Formula, Space group, System, Functional, Remark, Result
KAsSe2, Cc, -, ML-HSE06 hybrid DFT, -, electronic dielectric constant 4.9
RbBeF₃, C2/c, -, ML-r2SCAN meta-GGA, -, electron effective mass 0.6 mₑ
WFe₂Rh₅, I4/mmm, -, ML-r2SCAN meta-GGA, -, incompressibility 255 GPa
BaS₃, P-42₁m, "F substitutional on S, at the chemical potential limit most favorable to the defect", ML-r2SCAN+rVV10 with HSE06 band edges, further charges may be stable, defect formation enthalpy with the Fermi energy at midgap 1.1 eV
(011)-oriented Ag₂GeO₃ surface, P2₁2₁2₁, -, ML-DFT (PBEsol), -, valence band maximum below the vacuum level 5.7 eV
Ba2Zn3Se5, Cmcm, -, ML-r2SCAN+rVV10, -, estimated VBM–CBM gap 1.8 eV
Y3InAg2, P4/mmm, -, ML-r2SCAN meta-GGA, -, shear modulus 29 GPa
MoAl5 on β-Ga2O3(100), -, -, ML-r2SCAN with HSE06 band edges, this method failed a lab check, electron barrier height 0.0 eV
Sr₃Al₂Sn₄, C2/m, -, ML-r2SCAN meta-GGA, -, enthalpy of formation -0.5 eV/atom
BaHgSe₂, Pmc2₁, Li substitutional on Hg, ML-r2SCAN+rVV10 with HSE06 band edges, further charges may be stable, charge-state transition level (+1/0) referenced to the VBM 0.3 eV
GaTaO4, Pnc2, Mo on Ta's site, ML-r2SCAN with HSE06 band edges, further charges may be stable, charge-state transition level (0/-1) referenced to the VBM 3.9 eV
Al₂O₃–Ir₃Pd interface, -, -, ML-r2SCAN meta-GGA, a learned potential made the glass, unrelaxed W_sep 1.2 J/m²
PtAl(100) (P2₁3)/Nb₂C(100) (Pnma), -, -, ML-r2SCAN+rVV10, this method failed a lab check, work of separation 3.5 J/m²
CrN2, P63/mmc, "(10-10) surface, from the bulk band edges", ML-HSE06 hybrid DFT, -, valence band maximum below the vacuum level 4.4 eV
InSe(0001) (P6₃/mmc) with a TiAlN₂(001) (P4/mmm) [rock salt (100)] overlayer, -, -, ML-r2SCAN+rVV10 with HSE06 band edges, this method failed a lab check, electron barrier height 0.2 eV
SbB₃O₆, P2₁3, "neutral O monovacancy, O-rich", ML-PBE0, -, energy of formation 4.8 eV
Na₁₀Co₄O₉, P1, -, ML-r2SCAN+U, without LO-TO splitting, highest phonon wavenumber at q = 0 (without LO–TO splitting) 650 cm⁻¹
amorphous GeAsTe (atomic ratio Ge:As:Te = 39:39:22), -, -, ML-r2SCAN meta-GGA, a learned potential made the glass, ε(0) 24
Sr₂OGa₅, Cmcm, -, ML-r2SCAN meta-GGA, -, plasma energy 2.9 eV
TiPd3Al2, P4/mmm, -, ML-r2SCAN meta-GGA, -, resistivity ρ at 300 K 19 μΩ-cm
K(110) on YF3(010) (β-YF3 structure), -, -, ML-r2SCAN+rVV10 with HSE06 band edges, -, electron barrier height 1.9 eV
NaCl(100) (Fm-3m) on a GaN(10-10) (P6₃mc) substrate, -, -, ML-r2SCAN+rVV10 with HSE06 band edges, -, valence-band edge of NaCl above that of GaN -2.4 eV
Ba3(BO3)As, P63/mmc, "(0001) surface, from the bulk band edges", ML-r2SCAN meta-GGA, -, valence band maximum below the vacuum level 4.7 eV
Ge7Pt2Pb3O24, P-1, -, ML-r2SCANh, -, electronic dielectric constant 5.1